Estimates for ideal, clean interfaces

Formula  Method  Remark  Ideal work of separation (W_sep) [J/m2]
Fddd RuGa2(010) on F-43m BAs(110)  ML-predicted r2SCAN+rVV10  -  1.75
I4/mmm WSi2(001) on Pbam Ca2SnO4(010)  ML-predicted r2SCAN+rVV10  this method failed a lab check: work of separation  2.67
Ba₃P₄(110)/Ge(100) interface  ML-predicted r2SCAN+rVV10  -  1.18
TiB(001)/LaPd₃(100) interface  ML-predicted r2SCAN+rVV10  -  4.64
HfTe₂(0001)/Zr₅Si₃(0001) interface  ML-predicted r2SCAN+rVV10  -  1.58
Cmcm ZrTe5(010) on R-3m RbTmS2(0001)  ML-predicted r2SCAN+rVV10  this method failed a lab check: work of separation  0.35
Ir₂P(110)/TiO₂(100) (P4₂/mnm) interface  ML-predicted r2SCAN+rVV10  this method failed a lab check: work of separation  0.73
NbPd₃(001)/NbGe₂(10-11) interface  ML-predicted r2SCAN+rVV10  -  3.64